Surrogate-model predictions

1. cubic LuRh2 (100)/cubic LiBr (100): ML-estimated r2SCAN+rVV10 (remark: this method failed a lab check: work of separation) work of separation W_sep 0.7 J/m²
2. cubic HfRu (100)/bcc K (100): ML-estimated r2SCAN+rVV10 work of separation W_sep 1.3 J/m²
3. cubic VH2 (110)/bcc W (100): ML-estimated r2SCAN+rVV10 work of separation W_sep 4.4 J/m²
4. C15 HfMo2 (110)/cubic YB12 (110): ML-estimated r2SCAN+rVV10 work of separation W_sep 6.1 J/m²